According to ML-r2SCAN meta-GGA, Hf2TiPd4As4 [Pm] has an elastic stiffness C11 of 189 GPa.

According to ML-r2SCAN meta-GGA, NbCoIrAl [P4/mbm] has an elastic stiffness C11 of 321 GPa.

According to ML-r2SCAN meta-GGA, Ca2ZnAl7 [P-4m2] has an elastic stiffness C11 of 100 GPa.

According to ML-r2SCAN meta-GGA, As3NiO9 [Cc] has an elastic stiffness C11 of 97 GPa.